Machine-learning estimates, not calculations

| Compound | Space group | System | Theory | Result |
|---|---|---|---|---|
| monoclinic ZrO2 | P21/c | Cu on Zr's site next to Mg on Zr's site | estimated DFT-HSE06 | binding energy of the complex for Cu_Zr^1- + Mg_Zr^0 → (Cu_Zr–Mg_Zr)^1- (isolated defects minus complex) 1.15 eV |
| quartz (silicon dioxide) | P3_221 | pair made of an arsenic dopant on a silicon site and a phosphorus dopant on an oxygen site | surrogate DFT-HSE06 | binding energy of the complex for As_Si^1+ + P_O^2+ → (As_Si–P_O)^3+ (isolated defects minus complex) 0.18 eV |